Values estimated by a neural network.

* CaLa7Nb7Al16Si7 [P4/mmm]: ML-r²SCAN formation energy from the elements -0.55 eV/atom
* Cs4PdGe2O7 [#2]: ML-r²SCAN effective mass of holes 14.1 m_e
* Ga2Te2Se7(110) surface [#225]: ML-r2SCAN+rVV10 IP 5.38 eV
* Cmcm V2B3(010) on F-43m InP(110): ML-r2SCAN+rVV10 with HSE06 band edges (remark: this method failed a lab check) electron injection barrier 0.47 eV
* glassy ZrSrOx (Zr:Sr = 53:47): ML-r²SCAN (remark: a learned potential made the glass) total dielectric constant (electronic + ionic) 17.2
* C16H10CdN6S2 [#2], Cu at an interstitial site: ML-r2SCAN with HSE06 band edges (remark: further charges may be stable) transition level ε(+/0) measured from the VBM 2.31 eV
* Ba2MgSe3 [#62]: ML-HSE predicted energy band gap 2.86 eV
* InF3 [P-1]: ML-HSE06+D3 predicted energy band gap 6.25 eV
* Cs4Ra3Cd7Sb7As [#166]: ML-r2SCAN+rVV10 conduction-band effective mass 0.166 m_e
* glassy TaSiHfOx (Ta:Si:Hf = 52:26:22): ML-r2SCAN+rVV10 (remark: a learned potential made the glass) mass density (ρ) 6.45 g cm⁻³
* Be3ScAs3 [P63/mmc], (10-10) surface, from the bulk band edges: ML-r²SCAN IP 4.47 eV
* amorphous Y52Ti48 oxide: ML-r2SCAN+rVV10 (remark: a learned potential made the glass) mass density (ρ) 4.66 g cm⁻³
* Fr2RbH3 [I4/mmm], (001) surface: ML-r2SCAN+rVV10 γ_surf 0.19 J/m2
* Co3O4(110) (Fd-3m)/ScPtSb(110) (F-43m) junction: ML-r2SCAN+rVV10 (remark: this method failed a lab check) ideal work of separation (W_sep) 2.41 J/m2
* SiAs4S8 [I-4]: ML-HSE optical permittivity ε_opt 5.91
* glassy HfAlYOx (Hf:Al:Y = 61:28:11): ML-r2SCAN+rVV10 (remark: a learned potential made the glass) formation energy per atom -3.63 eV/atom
* IrTe2 contact to monolayer PdSe2: ML-r2SCAN+rVV10 with HSE06 band edges (remark: this method failed a lab check) electron injection barrier 1.21 eV
* Pnma SrGd2O4(001) on P43212 SiO2(001): ML-r2SCAN+rVV10 with HSE06 band edges (remark: 4f levels left out) band offset VBM(film) − VBM(substrate) 1.81 eV
* amorphous HfO2 covered by LaZr: ML-r²SCAN (remark: a learned potential made the glass) rigid work of separation 3.02 J/m2
* Hf2ZrRh3 [P-3m1]: ML-r²SCAN resistivity ρ at 300 K 45.6 μΩ cm
* glassy titanium hafnium zirconium oxide (Hf/(Ti+Hf+Zr) = 0.33, Zr/(Ti+Hf+Zr) = 0.31): ML-r2SCAN+rVV10 (remark: a learned potential made the glass) mass density (ρ) 6.34 g cm⁻³
* Hg2As3P [Pm], (001) surface: ML-r²SCAN γ_surf 0.21 J/m2
* Ga0.4375In0.5625As/In0.5Al0.5As0.5625P0.4375 interface (substrate: AlAs0.6875P0.3125(001)): ML-HSE06 + SOC (remark: this method failed a lab check) band offset CBM(second layer) − CBM(first layer) 0.55 eV
* Mg2HfYIr4 [#123]: ML-r2SCANh formation energy from the elements -0.81 eV/atom